ML-r²SCAN with hybrid band edges gives a film of a-Sc0.8In0.2O1.5 on InAlAs2 (remark: a learned potential made the glass; this method failed a lab check) a conduction band discontinuity (Sc0.8In0.2O1.5 relative to InAlAs2) of 1.08 eV.

ML-r²SCAN predicts that ErNi2Ge2 in Fdd2 has an electrical resistivity at 300 K of 43.2 uOhm cm.

ML-r²SCAN gives CrSbS2 in P2/c a bulk modulus B of 66 GPa.

ML-r²SCAN predicts that the a-HfO2/IrCr interface (remark: a learned potential made the glass; this method failed a lab check) has an EWF of 4.35 eV.